Estimates, from a fitted model

In addition, the ML-estimated a lattice parameter of Cd0.9Ca0.1O (Fm-3m) is 7.4 ångströms.